Estimated by a model fitted to DFT

Q: What does estimated hybrid DFT (HSE06) give for La_Ga–Cl_i in β-gallium sesquioxide (remark: shallow levels aren't counted)?
A: The charge-state transition level (0/-) referenced to the VBM is 3.48 eV.

Task: estimate the estimated hybrid DFT (HSE06) result for K on Hf's site next to W on Hf's site in HfZrO4 (Pc) (an ordered alloy) (remark: shallow levels aren't counted).
Answer: charge-state transition level (3-/4-) referenced to the VBM 5.14 eV

Q: What does surrogate hybrid DFT (HSE06) give for P_O–Ti_Zr in monoclinic zirconium(IV) oxide (remark: shallow levels aren't counted)?
A: The charge-state transition level (5+/3+) referenced to the VBM is 2.11 eV.

Q: What does estimated hybrid DFT (HSE06) give for Sr_B–F_i in boron nitride (F-43m) (remark: shallow levels aren't counted)?
A: The charge-state transition level (+/0) referenced to the VBM is 0.76 eV.

Task: estimate the ML-estimated hybrid DFT (HSE06) result for F on Si's site next to Se on Si's site in 4H-SiC (P63mc) (remark: shallow levels aren't counted).
Answer: charge-state transition level (-/2-) referenced to the VBM 3.04 eV

Q: What does ML-estimated hybrid DFT (HSE06) give for Ca_Ti–Mg_Ti in anatase titanium(IV) oxide (I41/amd) (remark: shallow levels aren't counted)?
A: The charge-state transition level (+/0) referenced to the VBM is 0.79 eV.

Task: estimate the surrogate hybrid DFT (HSE06) result for Ag_Si–C_Si in diamond cubic elemental silicon (remark: shallow levels aren't counted).
Answer: charge-state transition level (+/0) referenced to the VBM 0.11 eV

Q: What does surrogate hybrid DFT (HSE06) give for P_O–Cu_i in rhombohedral lanthanum aluminium oxide (remark: shallow levels aren't counted)?
A: The charge-state transition level (4+/3+) referenced to the VBM is 1.54 eV.

Q: What does surrogate hybrid DFT (HSE06) give for interstitial Cu next to interstitial N in monoclinic HfO2 (P21/c) (remark: shallow levels aren't counted)?
A: The charge-state transition level (3+/2+) referenced to the VBM is 1.9 eV.

Q: What does ML-hybrid DFT (HSE06) give for B_La–v_La in hexagonal lanthanum sesquioxide (P-3m1) (remark: shallow levels aren't counted)?
A: The charge-state transition level (+/0) referenced to the VBM is 0.9 eV.

Q: What does ML-predicted hybrid DFT (HSE06) give for B_Mo–Cl_S in molybdenite (moly disulfide) (P63/mmc) (remark: shallow levels aren't counted)?
A: The charge-state transition level (-/2-) referenced to the VBM is 0.93 eV.

Q: What does estimated hybrid DFT (HSE06) give for Ca on Si's site next to Mo on Si's site in ZrSiO4 (I41/amd) (remark: shallow levels aren't counted)?
A: The charge-state transition level (3+/2+) referenced to the VBM is 0.19 eV.

Task: estimate the ML-hybrid DFT (HSE06) result for Sn_Ga–Li_i in wurtzite gallium mononitride (remark: shallow levels aren't counted).
Answer: charge-state transition level (2+/0) referenced to the VBM 3.04 eV

Q: What does surrogate hybrid DFT (HSE06) give for O_P–Ti_Ga in cubic gallium monophosphide (remark: shallow levels aren't counted)?
A: The charge-state transition level (-/2-) referenced to the VBM is 2.23 eV.

Q: What does ML-predicted hybrid DFT (HSE06) give for F_O–Mg_Sn in rutile tin(IV) oxide (P42/mnm) (remark: shallow levels aren't counted)?
A: The charge-state transition level (+/0) referenced to the VBM is 0.63 eV.

Q: What does surrogate hybrid DFT (HSE06) give for Ga_Al–Mn_Al in sapphire (aluminum(III) oxide) (remark: shallow levels aren't counted)?
A: The charge-state transition level (+/0) referenced to the VBM is 2.21 eV.

Q: What does ML-predicted hybrid DFT (HSE06) give for Br_N–Li_Al in 2H-aluminium nitride (remark: shallow levels aren't counted)?
A: The charge-state transition level (0/2-) referenced to the VBM is 5.31 eV.

Q: What does estimated hybrid DFT (HSE06) give for Cd on Te's site next to interstitial N in zinc-blende CdTe (F-43m) (remark: shallow levels aren't counted)?
A: The charge-state transition level (2+/+) referenced to the VBM is 0.04 eV.

Task: estimate the ML-predicted hybrid DFT (HSE06) result for Ge on Ga's site next to interstitial Li in zinc-blende GaAs (F-43m) (remark: shallow levels aren't counted).
Answer: charge-state transition level (2+/0) referenced to the VBM 1.21 eV

Task: estimate the surrogate hybrid DFT (HSE06) result for N_Se–Ni_i in zinc-blende ZnSe (F-43m) (remark: shallow levels aren't counted).
Answer: charge-state transition level (0/-) referenced to the VBM 1.5 eV

Q: What does ML-predicted hybrid DFT (HSE06) give for Al_W–Mo_W in 2H-tungsten(IV) selenide (remark: shallow levels aren't counted)?
A: The charge-state transition level (0/-) referenced to the VBM is 0.24 eV.

Task: estimate the surrogate hybrid DFT (HSE06) result for Hf on Si's site next to Te on O's site in alpha-quartz SiO2 (P3221) (remark: shallow levels aren't counted).
Answer: charge-state transition level (4+/3+) referenced to the VBM 0.32 eV

Q: What does estimated hybrid DFT (HSE06) give for v_N–H_i in sinoite (disilicon dinitride oxide) (remark: shallow levels aren't counted)?
A: The charge-state transition level (2+/0) referenced to the VBM is 1.72 eV.

Task: estimate the surrogate hybrid DFT (HSE06) result for Hf_Zn–Ni_i in sphalerite (zinc monosulfide) (remark: shallow levels aren't counted).
Answer: charge-state transition level (3+/2+) referenced to the VBM 0.38 eV

Task: estimate the ML-predicted hybrid DFT (HSE06) result for Ca_Si–v_Si in beta-trisilicon tetranitride (P63/m) (remark: shallow levels aren't counted).
Answer: charge-state transition level (+/0) referenced to the VBM 0.48 eV

Task: estimate the ML-hybrid DFT (HSE06) result for As_O–Mg_Zn in indium gallium zinc oxide (P2/m) (ordered alloy) (remark: shallow levels aren't counted).
Answer: charge-state transition level (3+/2+) referenced to the VBM 1.23 eV

Task: estimate the ML-estimated hybrid DFT (HSE06) result for S_O–v_In in c-diindium trioxide (remark: shallow levels aren't counted).
Answer: charge-state transition level (3+/2+) referenced to the VBM 1.68 eV

Task: estimate the surrogate hybrid DFT (HSE06) result for As_Y–Zn_Y in cubic yttrium sesquioxide (Ia-3) (remark: shallow levels aren't counted).
Answer: charge-state transition level (2+/+) referenced to the VBM 0.8 eV

Q: What does ML-predicted hybrid DFT (HSE06) give for Ca_Sc–Be_i in cubic scandium sesquioxide (Ia-3) (remark: shallow levels aren't counted)?
A: The charge-state transition level (2+/+) referenced to the VBM is 0.13 eV.

Q: What does ML-estimated hybrid DFT (HSE06) give for Te_O–Y_Mg in magnesium monoxide (Fm-3m) (remark: shallow levels aren't counted)?
A: The charge-state transition level (+/0) referenced to the VBM is 6.27 eV.

Task: estimate the ML-predicted hybrid DFT (HSE06) result for v_O–Ni_i in argutite (germanium(IV) oxide) (remark: shallow levels aren't counted).
Answer: charge-state transition level (+/0) referenced to the VBM 3.2 eV

Q: What does ML-predicted hybrid DFT (HSE06) give for K on Ge's site next to interstitial H in diamond-cubic Ge (Fd-3m) (remark: shallow levels aren't counted)?
A: The charge-state transition level (-/2-) referenced to the VBM is 0.53 eV.